1. monolayer BiOCl on a Ti₂CCl₂ electrode: ML-r2SCAN+rVV10 unrelaxed work of separation W_sep 0.22 J/m²
2. monolayer MoSSe (S side down) on a Sb(0001) electrode: ML-r2SCAN+rVV10 unrelaxed work of separation W_sep 0.26 J/m²
3. monolayer GeS on a TaN(100) electrode: ML-r2SCAN+rVV10 unrelaxed work of separation W_sep 2.70 J/m²
4. monolayer SnSe₂ on a Co(101̄0) electrode: ML-r2SCAN+rVV10 unrelaxed work of separation W_sep 4.91 J/m²
5. monolayer phosphorene on VTe2: ML-r2SCAN+rVV10 unrelaxed work of separation W_sep 0.30 J/m²
6. monolayer PdSe₂ on an Al(111) electrode: ML-r2SCAN+rVV10 unrelaxed work of separation W_sep 2.28 J/m²
7. monolayer α-In₂Se₃ (tetrahedral In down) on a Rh(100) electrode: ML-r2SCAN+rVV10 unrelaxed work of separation W_sep 3.16 J/m²
8. monolayer SnSe₂ on a NbSe₂ electrode: ML-r2SCAN+rVV10 unrelaxed work of separation W_sep 0.25 J/m²
9. monolayer PbI₂ on a Rh(111) electrode: ML-r2SCAN+rVV10 unrelaxed work of separation W_sep 0.70 J/m²
10. monolayer α-In₂Se₃ (octahedral In down) on a Td-WTe₂ electrode: ML-r2SCAN+rVV10 unrelaxed work of separation W_sep 0.27 J/m²
11. monolayer α-In2Se3 (octahedral In down) on As(01-12): ML-r2SCAN+rVV10 unrelaxed work of separation W_sep 0.35 J/m²
12. monolayer GaTe on Ag(100): ML-r2SCAN+rVV10 unrelaxed work of separation W_sep 0.63 J/m²
13. monolayer α-In2Se3 (octahedral In down) on PtTe2: ML-r2SCAN+rVV10 unrelaxed work of separation W_sep 0.35 J/m²
14. monolayer MoTe₂ on a Nb₂CS₂ electrode: ML-r2SCAN+rVV10 unrelaxed work of separation W_sep 0.36 J/m²
15. monolayer PtTe₂ on an Au(110) electrode: ML-r2SCAN+rVV10 unrelaxed work of separation W_sep 1.11 J/m²
16. monolayer SnSe₂ on a WSi₂(110) electrode: ML-r2SCAN+rVV10 unrelaxed work of separation W_sep 2.58 J/m²
17. monolayer SnO on Au(100): ML-r2SCAN+rVV10 unrelaxed work of separation W_sep 1.31 J/m²
18. monolayer GeSe on Ru(0001): ML-r2SCAN+rVV10 unrelaxed work of separation W_sep 2.51 J/m²
19. monolayer BiOI on a Ti(112̄0) electrode: ML-r2SCAN+rVV10 unrelaxed work of separation W_sep 1.50 J/m²
20. monolayer MoSi₂N₄ on a PdTe₂ electrode: ML-r2SCAN+rVV10 unrelaxed work of separation W_sep 0.27 J/m²
21. monolayer WSe2 on Sb(0001): ML-r2SCAN+rVV10 unrelaxed work of separation W_sep 0.26 J/m²
22. monolayer TiS₃ on a Pt(111) electrode: ML-r2SCAN+rVV10 unrelaxed work of separation W_sep 1.56 J/m²
23. monolayer PdSe₂ on a W(111) electrode: ML-r2SCAN+rVV10 unrelaxed work of separation W_sep 5.61 J/m²
24. monolayer GaTe on a Sb(011̄2) electrode: ML-r2SCAN+rVV10 unrelaxed work of separation W_sep 0.29 J/m²